| Compound | Symmetry | Method | Remark | Result |
|---|---|---|---|---|
| LaY2MgAu4(01-15) surface | R-3m | ML-DFT (r2SCAN) | - | work function 3.2 eV |
| Li4Ge3O8 | R-3m | ML-DFT (r2SCAN) | - | hole mass 2.9 m_e |
| Na2LiCr3Ni12O18 | C2/m | ML-r2SCAN+U | without LO-TO splitting | highest zone-center phonon 622 cm-1 |
| NaMn8In | P4/nmm | ML-r2SCAN+rVV10 | - | estimated band gap 0.0 eV |